Machine-learning estimates, not calculations

| Compound | Functional | Remark | Work of separation [J/m²] |
|---|---|---|---|
| tetragonal copper gallium sulfide (110) deposited on cubic carbon(100) | ML-r2SCAN+rVV10 | - | 3.32 |
| F-43m ZnSe(111)B on F-43m InP(111)B | ML-r2SCAN+rVV10 | - | 0.95 |
| hexagonal molybdenum diselenide (0001) deposited on perovskite lanthanum lutetium oxide (100) | ML-r2SCAN+rVV10 | - | 0.47 |
| tetragonal potassium tetrafluoroaluminate (001) deposited on trigonal gallium arsenate (011̄2) | ML-r2SCAN+rVV10 | - | 0.28 |
| cubic PdCu₃(110) deposited on cubic ScPt₃(100) | ML-r2SCAN+rVV10 | - | 3.38 |
| orthorhombic scandium digermanide (010) deposited on cubic indium phosphide (110) | ML-r2SCAN+rVV10 | this method failed a lab check: work of separation | 1.35 |
| Cd(0001) on B2O3(01−11) (trigonal boria structure) | ML-r2SCAN+rVV10 | this method failed a lab check: a work of adhesion's change between two substrates | 0.25 |
| hexagonal BaAgP(0001) deposited on trigonal BaMg₂P₂(0001) | ML-r2SCAN+rVV10 | - | 0.75 |
| hafnium oxide (010) (Pbca) deposited on orthorhombic AlGaN₂(100) [wurtzite (11-20)] | ML-r2SCAN+rVV10 | - | 4.63 |
| cubic ZrRh₃(111) deposited on cubic scandium trialuminide (111) | ML-r2SCAN+rVV10 | - | 4.74 |
| body-centered tetragonal indium(110) deposited on orthorhombic barium bromide (100) | ML-r2SCAN+rVV10 | this method failed a lab check: work of separation | 0.26 |
| C2/m Pt3Si(10-1) on F-43m AlSb(110) | ML-r2SCAN+rVV10 | this method failed a lab check: work of separation | 2.05 |
| monoclinic lanthanum tantalate (001) deposited on antifluorite sodium oxide (110) | ML-r2SCAN+rVV10 | - | 1.99 |
| P6/mmm YB2(10-10) on P41212 Ti5Si4(100) | ML-r2SCAN+rVV10 | - | 4.52 |
| vanadium disilicide (0001) (C40 type) covered by nickel monoaluminide (110) | ML-r2SCAN+rVV10 | this method has passed no lab check, and failed one on pairs that react | 3.3 |
| I4/mcm Nb5Si3(110) on Pm-3m TiRu(110) | ML-r2SCAN+rVV10 | - | 4.16 |
| P41212 SiO2(100) on F-43m AlSb(110) | ML-r2SCAN+rVV10 | - | 1.76 |
| cubic lead sulfide (100) deposited on cubic Li₂AgSb(100) | ML-r2SCAN+rVV10 | - | 0.73 |
| cubic Sc₄C₃(100) deposited on Ruddlesden-Popper Ba₂ZrS₄(001) | ML-r2SCAN+rVV10 | - | 1.4 |
| Fm-3m ZrB12(110) on P63/mcm Ti5Si3(10-10) | ML-r2SCAN+rVV10 | - | 5.26 |
| cubic potassium hexachloroplatinate (111) deposited on monoclinic zinc tungstate (110) | ML-r2SCAN+rVV10 | - | 0.49 |
| Hf(0001) on HfSi(111) (FeB structure) | ML-r2SCAN+rVV10 | this method has passed no lab check, and failed one on pairs that react | 3.61 |
| Pmn21 Ag3AsS4(010) on P-3m1 La2O3(0001) | ML-r2SCAN+rVV10 | - | 0.66 |
| hexagonal molybdenum monocarbide (101̄0) deposited on orthorhombic hafnium monosilicide (210) | ML-r2SCAN+rVV10 | - | 3.64 |
| tetragonal Ta₂Ni(110) deposited on hexagonal chromium aluminum carbide (0001) | ML-r2SCAN+rVV10 | - | 5.7 |
| cubic HfW₂(100) deposited on tetragonal Cr₅B₃(001) | ML-r2SCAN+rVV10 | - | 5.82 |
| D022 NbGa₃(001) deposited on monoclinic strontium dialuminate (110) | ML-r2SCAN+rVV10 | this method failed a lab check: work of separation | 1.41 |
| tetragonal Nb₄O₅(100) deposited on hexagonal magnesium(0001) | ML-r2SCAN+rVV10 | - | 2.06 |
| tetragonal CuAu(101) deposited on hexagonal hafnium(0001) | ML-r2SCAN+rVV10 | - | 3.98 |
| P63/mcm Zr5Al3C(10-11) on F-43m InAs(110) | ML-r2SCAN+rVV10 | this method failed a lab check: work of separation | 2.03 |
| tetragonal Rb₂HgO₂(101) deposited on trigonal Li₂CeP₂(0001) | ML-r2SCAN+rVV10 | - | 0.62 |
| Ti-terminated calcium titanate (010) (orthorhombic perovskite type) covered by lead(001) | ML-r2SCAN+rVV10 | this method failed a lab check: a work of adhesion's change between two substrates | 0.45 |